- Nb2AlC on ZnSe(110): ML-r2SCAN with HSE06 band edges (remark: this method failed a lab check) φBp 1.70 eV
- AlAs(001) with an Au2Ga overlayer: ML-r2SCAN with HSE06 band edges (remark: this method failed a lab check) φBp 0.94 eV
- SiGe(001) with a TaNi2Ga overlayer: ML-r2SCAN with HSE06 band edges (remark: this method failed a lab check) φBp 0.40 eV
- Si(111) with a CaBi2 overlayer: ML-r2SCAN with HSE06 band edges (remark: this method failed a lab check) φBp 0.61 eV